Machine-learning estimates, not calculations

| formula | method | remark | work of separation [J/m²] |
|---|---|---|---|
| I4/mcm W2B(001) on Fm-3m Cu(110) | estimated r2SCAN+rVV10 | - | 4.19 |
| film of hexagonal Ru(10$\bar{1}$0) on orthorhombic CrB(111) | estimated r2SCAN+rVV10 | - | 5.03 |
| Fm-3m Ni(100) on Fm-3m Pb(100) | estimated r2SCAN+rVV10 | - | 2.66 |
| film of cubic TbHg(110) on ferroelectric orthorhombic ZrO$_2$(210) | estimated r2SCAN+rVV10 | this method failed a lab check: work of separation | 1.92 |
| film of delafossite PtCoO$_2$(0001) on cubic ZrMo$_2$(110) | estimated r2SCAN+rVV10 | - | 6.79 |
| In(101) on Si-terminated Mo$_5$Si$_3$(110) | estimated r2SCAN+rVV10 | this method has passed no lab check, and failed one on pairs that react | 1.47 |
| film of cubic TiIr$_3$(100) on monoclinic Sb$_2$AsS$_2$(20$\bar{1}$) | estimated r2SCAN+rVV10 | this method failed a lab check: work of separation | 2.67 |
| Sr(001) on NiSi(111) | estimated r2SCAN+rVV10 | this method has passed no lab check, and failed one on pairs that react | 1.88 |
| film of rhombohedral PdCoO$_2$(0001) on rhombohedral Y$_2$C(0001) | estimated r2SCAN+rVV10 | - | 6.38 |
| P4/mbm V3B2(100) on I4/mcm Hf2Si(211) | estimated r2SCAN+rVV10 | - | 4.61 |
| film of hexagonal WC(10$\bar{1}$1) on cubic AuZn(100) | estimated r2SCAN+rVV10 | - | 3.16 |
| P4/nmm TaMoN(001) on Pm-3m LaPd3(111) | estimated r2SCAN+rVV10 | - | 1.86 |
| film of rhombohedral CuGaO$_2$(01$\bar{1}$2) on rhombohedral KSmS$_2$(0001) | estimated r2SCAN+rVV10 | - | 0.28 |
| film of cubic BaMoO$_3$(110) on tetragonal CdGeAs$_2$(100) | estimated r2SCAN+rVV10 | this method failed a lab check: work of separation | 0.8 |
| film of orthorhombic ZrSi(010) on C15 NdPt$_2$(110) | estimated r2SCAN+rVV10 | - | 3.31 |
| film of tetragonal V$_8$N(110) on hexagonal Ti(10$\bar{1}$0) | estimated r2SCAN+rVV10 | - | 4.63 |
| RuAl(110) on Si$_2$N$_2$O(010) | estimated r2SCAN+rVV10 | this method failed its lab check | 2.3 |
| film of fcc Al(110) on FeB-type ZrGe(110) | estimated r2SCAN+rVV10 | - | 2.13 |
| Pm-3n W(110) on Pm-3m HoTl(100) | estimated r2SCAN+rVV10 | - | 3.86 |
| P-31m Ta2N(11-2-1) on F-43m CuI(110) | estimated r2SCAN+rVV10 | this method failed a lab check: work of separation | 1.52 |
| film of monoclinic TaTe$_2$(20$\bar{1}$) on tetragonal Nb$_5$Ge$_3$(110) | estimated r2SCAN+rVV10 | - | 1.75 |
| film of tetragonal TaTe$_4$(100) on trigonal GaPO$_4$(10$\bar{1}$2) | estimated r2SCAN+rVV10 | this method failed a lab check: work of separation | 0.42 |
| film of orthorhombic BaPd(010) on hexagonal ScB$_2$(0001) | estimated r2SCAN+rVV10 | - | 2.04 |
| Pb(001) on baddeleyite-structured ZrO$_2$(111) | estimated r2SCAN+rVV10 | this method failed a lab check: a work of adhesion's change between two substrates | 0.42 |